| compound | space group | method | result |
|---|---|---|---|
| Cu3Te2 | Cmmm | ML-GGA-PBEsol | shear modulus μ 20.1 GPa |
| CrSiAsO₆ (101̄3) surface | P3̄1c | ML-r2SCAN+U | surface formation energy 1.58 J m⁻² |